Within an ML model of the study of adsorption in HSE06+D4 (starting from r²SCAN's structures), the (121) surface of Li4RuO4 (I4/m) is found to have an adsorption energy ΔE_H calculated with HSE06+D4 of -0.88 eV.
Sc6CoCu5(101) (Immm) was studied in ML-RPBE, where its carbon adsorption energy calculated with the RPBE functional equals 1.43 eV.
Pb8Zr7NbO24(110) (Pm-3m) was studied in ML-RPBE, where its RPBE adsorption energy of OH equals -1.22 eV.
Sc2AuTe(110) (P4/mmm) was studied in ML-r²SCAN, where its r2SCAN-calculated hydrogen adsorption energy ΔE_H equals -0.41 eV.
Within an ML model of the study of adsorption in HSE06+D4 (starting from r²SCAN's structures), CoRhBi(105) (I-4m2) is found to have an adsorption energy ΔE_O calculated with HSE06+D4 of 0.81 eV.
Within ML-RPBE, the (01-12) surface of Ir9HgSn8Te2 (P-3m1) is found to have a nitrogen adsorption energy calculated with the RPBE functional of 0.65 eV.
Mg11Sc4TaN10(110) (I-4m2) was studied in ML-r²SCAN, where its adsorption energy of OH calculated with the r²SCAN functional equals -2.53 eV.
The (001) surface of Ca6SiBi2 (P21/c) was studied in an ML model of the study of adsorption in HSE06 (starting from r²SCAN+rVV10's structures), where its Ead of O using HSE06 equals -2.36 eV.
Within an ML model of the study of adsorption in HSE06+D4 (starting from r²SCAN+rVV10's structures), Sr3BiRhO6(01-12) (R-3c) is found to have an adsorption energy ΔE_S calculated with HSE06+D4 of -0.85 eV.
Within an ML model of the study of adsorption in HSE06 (starting from r²SCAN's structures), Ge4Ru3O14(100) (Cmmm) is found to have an Ead of H using HSE06 of -1.37 eV.
Sc4Mg11Si(30-31) (P-6m2) was studied in an ML model of the study of adsorption in HSE06+D4 (starting from r²SCAN+rVV10's structures), where its HSE06-D4 adsorption energy of CO equals -2.44 eV.
The (20-1) surface of Na2PbNiO4 (P2/m) was studied in ML-RPBE, where its carbon adsorption energy calculated with the RPBE functional equals 3.88 eV.
AgPSe(100) (Pnma) was studied in ML-r²SCAN, where its adsorption energy of HCOO calculated with the r²SCAN functional equals -0.38 eV.
Within ML-RPBE, the (21-30) surface of Ca2CuZn2P3 (P63/mmc) is found to have a hydrogen adsorption energy calculated with the RPBE functional of 0.17 eV.
Within ML-r²SCAN, the (001) surface of ZrCo4Ge6 (I-42m) is found to have a r2SCAN-calculated chlorine adsorption energy ΔE_Cl of -1.43 eV.
ZnCa5(0001) (P-62m) was studied in an ML model of the study of adsorption in HSE06 (starting from r²SCAN's structures), where its HSE06 adsorption energy of OH equals -2.41 eV.
Within ML-RPBE, the (11-2) surface of BiGa2BO6 (C2/c) is found to have a hydrogen adsorption energy calculated with the RPBE functional of 0.31 eV.
Sc2TiTe4(0001) (R-3m) was studied in ML-RPBE, where its RPBE adsorption energy of CO equals -0.17 eV.
The (112) surface of Ti2TaZnC (P4/mmm) was studied in ML-r²SCAN, where its r2SCAN-calculated hydrogen adsorption energy ΔE_H equals -1.19 eV.
InTiO3(10-10) (P63/mmc) was studied in ML-RPBE, where its hydrogen adsorption energy calculated with the RPBE functional equals -0.15 eV.
Within an ML model of the study of adsorption in HSE06 (starting from r²SCAN's structures), IrAs3O9(111) (C2/c) is found to have a HSE06 adsorption energy of NH3 of -2.22 eV.
Within ML-r²SCAN, Ta2Mo3Si(0001) (P63/mmc) is found to have an adsorption energy of OOH calculated with the r²SCAN functional of 1.79 eV.
The (0001) surface of PdIr (P-3m1) was studied in ML-RPBE, where its nitrogen adsorption energy calculated with the RPBE functional equals 0.91 eV.
Ti2WB5(010) (Cmcm) was studied in an ML model of the study of adsorption in HSE06+D4 (starting from r²SCAN+rVV10's structures), where its adsorption energy ΔE_S calculated with HSE06+D4 equals -3.32 eV.